Approximate values from a learned model (not calculations):

| Compound | Symmetry | Case | Functional | Adsorption energy of H by RPBE [eV] |
|---|---|---|---|---|
| IrPd3Al4 | R3 | (11-20) surface | ML-RPBE | -0.20 |